Machine-learning estimates, not calculations

We ran ML-predicted r2SCAN+rVV10 on K$_{2}$Se$_{3}$(110) covered by Bi$_{4}$O$_{7}$(010) and found that its work per unit area to separate the interface into two free surfaces is 0.75 J/m².
We ran ML-predicted r2SCAN+rVV10 on NdOCl(001) covered by FeP$_{2}$(101) and found that its work per unit area to separate the interface into two free surfaces is 0.58 J/m².
We ran ML-predicted r2SCAN+rVV10 on NbAs$_{2}$(10$\bar{1}$) covered by Ta$_{3}$AlC$_{2}$(0001) and found that its work per unit area to separate the interface into two free surfaces is 3.15 J/m².
When CaMg$_{2}$Sb$_{2}$(0001) covered by KHoS$_{2}$(0001) is calculated with ML-predicted r2SCAN+rVV10, the work per unit area to separate the interface into two free surfaces is 0.57 J/m².
When Fe$_{2}$O$_{3}$(01$\bar{1}$2) covered by Cs(110) is calculated with ML-predicted r2SCAN+rVV10 (remark: this method failed a lab check: work of separation), the work per unit area to separate the interface into two free surfaces is 0.99 J/m².
We ran ML-predicted r2SCAN+rVV10 on InP(111)A covered by Li$_{2}$Se(111) and found that its work per unit area to separate the interface into two free surfaces is 0.7 J/m².
We ran ML-predicted r2SCAN+rVV10 on cubic GaN(110) covered by SnS(100) and found that its work per unit area to separate the interface into two free surfaces is 0.95 J/m².
When RuP$_{2}$(001) covered by Ca$_{2}$GeO$_{4}$(010) is calculated with ML-predicted r2SCAN+rVV10, the work per unit area to separate the interface into two free surfaces is 1.39 J/m².
When MgI$_{2}$(0001) covered by hexagonal BN(0001) is calculated with ML-predicted r2SCAN+rVV10, the work per unit area to separate the interface into two free surfaces is 0.27 J/m².
When MgAu(100) covered by YIr$_{2}$(100) is calculated with ML-predicted r2SCAN+rVV10, the work per unit area to separate the interface into two free surfaces is 2.87 J/m².
We ran ML-predicted r2SCAN+rVV10 on BP(111)B covered by NdMg$_{2}$(111) (remark: this method failed a lab check: work of separation) and found that its work per unit area to separate the interface into two free surfaces is 2.87 J/m².
When CuBS$_{2}$(101) covered by TeO$_{3}$(01$\bar{1}$2) is calculated with ML-predicted r2SCAN+rVV10, the work per unit area to separate the interface into two free surfaces is 1.83 J/m².
When TaB$_{2}$(10$\bar{1}$1) covered by CoSi$_{2}$(110) is calculated with ML-predicted r2SCAN+rVV10, the work per unit area to separate the interface into two free surfaces is 3.16 J/m².
When Pd$_{2}$B(110) covered by IrSi(011) is calculated with ML-predicted r2SCAN+rVV10, the work per unit area to separate the interface into two free surfaces is 2.55 J/m².
We ran ML-predicted r2SCAN+rVV10 on trigonal Pr$_{2}$O$_{3}$(0001) covered by CaZn$_{2}$P$_{2}$(0001) and found that its work per unit area to separate the interface into two free surfaces is 1.58 J/m².
We ran ML-predicted r2SCAN+rVV10 on P6/mmm AlB2(10-11) on P63/mmc C(0001) and found that its work per unit area to separate the interface into two free surfaces is 0.38 J/m².
When F-43m LuNiSb(110) on P-43m Cu3VS4(110) is calculated with ML-predicted r2SCAN+rVV10, the work per unit area to separate the interface into two free surfaces is 1.6 J/m².
We ran ML-predicted r2SCAN+rVV10 on AgBr(110) covered by Li$_{3}$NbO$_{4}$(110) and found that its work per unit area to separate the interface into two free surfaces is 0.47 J/m².
We ran ML-predicted r2SCAN+rVV10 on ZnO(11$\bar{2}$0) covered by Lu$_{2}$WO$_{6}$(100) and found that its work per unit area to separate the interface into two free surfaces is 1.32 J/m².
We ran ML-predicted r2SCAN+rVV10 on CaMg$_{2}$As$_{2}$(0001) covered by trigonal La$_{2}$O$_{3}$(01$\bar{1}$1) and found that its work per unit area to separate the interface into two free surfaces is 1.13 J/m².
We ran ML-predicted r2SCAN+rVV10 on P6/mmm TaB2(10-12) on P6/mmm LaGa2(10-12) and found that its work per unit area to separate the interface into two free surfaces is 2.79 J/m².
When a Ca(001)/Sn-terminated 211 MAX-structured Zr$_{2}$SnC(0001) stack is calculated with ML-predicted r2SCAN+rVV10 (remark: this method has passed no lab check, and failed one on pairs that react), the reversible work per unit area to separate the interface into two free surfaces is 2.3 J/m².
We ran ML-predicted r2SCAN+rVV10 on La(111) on Si-ended La2SiO5(010) (X1 oxyorthosilicate structure) (remark: this method failed a lab check: a work of adhesion's change between two substrates) and found that its reversible work per unit area to separate the interface into two free surfaces is 1.14 J/m².
We ran ML-predicted r2SCAN+rVV10 on NaCl(100) covered by HfIr$_{3}$(100) (remark: this method failed a lab check: work of separation) and found that its work per unit area to separate the interface into two free surfaces is 0.99 J/m².
We ran ML-predicted r2SCAN+rVV10 on NbAs(001) covered by HoMg(100) and found that its work per unit area to separate the interface into two free surfaces is 3.44 J/m².
We ran ML-predicted r2SCAN+rVV10 on a TiAl(101)/SiC(10$\bar{1}$0) (4H type) stack (remark: this method failed its lab check) and found that its reversible work per unit area to separate the interface into two free surfaces is 3.25 J/m².
When I41md TaP(001) on P63/mmc Ti2InN(10-10) is calculated with ML-predicted r2SCAN+rVV10, the work per unit area to separate the interface into two free surfaces is 2.62 J/m².
When AlSb(111)A covered by Fe$_{2}$O$_{3}$(0001) is calculated with ML-predicted r2SCAN+rVV10, the work per unit area to separate the interface into two free surfaces is 2.03 J/m².
When Mg$_{4}$Nb$_{2}$O$_{9}$(0001) covered by CuSe$_{2}$(010) is calculated with ML-predicted r2SCAN+rVV10 (remark: this method failed a lab check: work of separation), the work per unit area to separate the interface into two free surfaces is 0.46 J/m².
When Pnma MoO3(100) on R-3m KTbS2(10-14) is calculated with ML-predicted r2SCAN+rVV10, the work per unit area to separate the interface into two free surfaces is 0.44 J/m².
We ran ML-predicted r2SCAN+rVV10 on Fm-3m CoSi2(111) on Pnma Co2Si(001) and found that its work per unit area to separate the interface into two free surfaces is 3.47 J/m².
We ran ML-predicted r2SCAN+rVV10 on a Tl(0001)/bixbyite-structured Sc$_{2}$O$_{3}$(110) stack (remark: this method failed a lab check: a work of adhesion's change between two substrates) and found that its reversible work per unit area to separate the interface into two free surfaces is 0.58 J/m².